Surrogate-model predictions

C-type Y2O3, substitutional Fe on the Y site directly beside N on the O sublattice by estimated HSE06 (remark: shallow levels aren't counted) → ε(-1/-2) − E_V 3.66 eV
SiC (space group P63mc), N on the C site paired with a C vacancy with charge 0, 4H by ML-estimated HSE06 → rate-limiting migration barrier 3.7 eV
alpha-GaN, 1NN complex of the Hf_Ga substitutional defect with the N interstitial by ML-predicted HSE06 (remark: shallow levels aren't counted) → position of the +1/0 level above the VBM 1.7 eV
α-quartz SiO2, beryllium atom at an interstitial site beside a fluorine atom occupying an oxygen site by ML-estimated HSE06 → fixed-charge binding energy (q = +1) 3.44 eV
rutile SnO2 (space group P42/mnm), complex of fluorine replacing an oxygen atom and substitutional magnesium on the tin sublattice by ML-estimated HSE06 (remark: shallow levels aren't counted) → thermodynamic 0/-1 level above the valence band 0.9 eV
β-Ga2O3, Re on Ga's site next to interstitial Ga by surrogate HSE06 (remark: shallow levels aren't counted) → +5/+4 level below the conduction band minimum 2.51 eV
Al2O3 (space group C2/m), migration of interstitial chromium, θ-phase, charge +2 by surrogate r2SCAN → hopping barrier for long-range diffusion 0.77 eV
monoclinic HfO2, one N atom in place of a host O atom and a vacancy left by a missing Hf atom side by side by estimated HSE06 → binding energy, neutral complex from neutral partners 4.17 eV
hexagonal La2O3, single Sr atom replacing La with one Nb atom in place of a host La atom as its nearest neighbour by estimated HSE06 (remark: shallow levels aren't counted) → thermodynamic charge transition level (0/-1) from the valence band 3.99 eV
silicon, Pd replacing a Si atom beside substitutional O on the Si sublattice by estimated HSE06 (remark: shallow levels aren't counted) → transition level above valence band (0/-1) 0.9 eV
wurtzite BeO, complex of F on the O site and a C interstitial by ML-HSE06 → pair binding energy at total charge -3 1.58 eV
monoclinic ZrO2, single Mg atom replacing Zr and Y at a site normally held by Zr side by side by ML-HSE06 → binding energy in the neutral charge state 0.94 eV
HfZrO4 (space group Pc), Re_Zr substitution beside aluminum substituting for hafnium, an ordered alloy by estimated HSE06 (remark: shallow levels aren't counted) → -1/-2 level relative to the VBM 4.68 eV
rutile TiO2 (space group P42/mnm), single H interstitial paired with As on the Ti sublattice at nearest-neighbour distance by estimated HSE06 (remark: shallow levels aren't counted) → transition level above valence band (+2/0) 2.69 eV
rock-salt MgO, Ti_Mg-V_Mg pair in charge state -2 by estimated r2SCAN → rate-limiting migration barrier 2.54 eV
Cu2O (space group Pn-3m), +2 state of mobile interstitial Ti, cuprite by estimated r2SCAN → activation energy for migration 0.69 eV